Task: estimate the ML-r2SCAN meta-GGA result for the interface between crystalline Zr₃ScN₄ and a-Al₂O₃, with 2 interfacial O atoms per nm² (remark: a learned potential made the glass).
Answer: unrelaxed work of separation 3.46 J/m^2

Q: What does ML-PBEsol + spin-orbit coupling give for Ca₂Pd (space group I4/mcm, tetragonal)?
A: The intrinsic resistivity at 300 K is 14.5 μΩ cm.

Task: estimate the ML-r2SCAN meta-GGA result for a single Al ↔ Y site swap in YAlSe₃ (space group R3̄c, rhombohedral) (charge: 0).
Answer: formation energy of a close antisite pair 1.29 eV

Q: What does ML-r²SCAN+rVV10 give for amorphous Be63N18Mg19 at 3.070 g/cm³ (remark: a learned potential made the glass)?
A: The Young's modulus (Y) is 302 GPa.

Task: estimate the ML-HSE06 hybrid DFT result for Mg₄ZrTi₇O₂₀ (space group Pmmn, orthorhombic) (remark: without LO-TO splitting).
Answer: maximum zone-center phonon frequency (no LO-TO splitting) 852 cm-1

Q: What does ML-r2SCAN meta-GGA give for c-BN(001) contacted by Y₂In?
A: The interfacial energy is 2.11 J/m^2.

Task: estimate the ML-r2SCAN meta-GGA result for Pr₃AlC (space group Pm3̄m, cubic) (remark: 4f levels left out).
Answer: estimated electronic band gap 0.00 eV

Q: What does ML-r²SCAN+rVV10 with HSE06 band edges give for Amm2 BaTiO3(010) on I4/mmm CsAuCl3(112)?
A: The valence-band offset (BaTiO₃ minus CsAuCl₃) is -0.57 eV.

Task: estimate the ML-r2SCAN meta-GGA result for TaRhSn4 (space group P4/nbm).
Answer: incompressibility 103 GPa

Task: estimate the ML-r²SCAN+D4 result for Ta₅H₄S₂ (space group I4/mmm, tetragonal).
Answer: estimated electronic band gap 0.00 eV

Task: estimate the ML-r2SCAN meta-GGA result for Ba₄Zr₁₂Bi₃O₁₃ (space group Pmm2, orthorhombic).
Answer: shear modulus of elasticity 52 GPa

Task: estimate the ML-r²SCAN on a learned potential's paths result for K migration by the vacancy mechanism in KLa3Sc2Ru4As4O5 (space group P4/mmm) (path: the easiest).
Answer: Em 0.98 eV

Task: estimate the ML-r²SCAN with HSE06 band edges result for Ta vacancy in CsTa3O8 (space group C2/c) (remark: further charges may be stable).
Answer: trap level Et − Ev (0/1-) 1.77 eV

Q: What does ML-r2SCAN meta-GGA give for a (100)-oriented TaV₂Cr₄C₄ surface (space group P4₃32, cubic)?
A: The work function is 4.11 eV.

Q: What does ML-r²SCAN+U give for RbNaW₂O₄ (space group P6₃/mmc, hexagonal)?
A: The incompressibility is 123 GPa.

Task: estimate the ML-r²SCAN+rVV10 with HSE06 band edges result for cubic carbon(100) with a PtCoO₂(0001) overlayer (remark: this method failed a lab check).
Answer: barrier height ΦBn 4.32 eV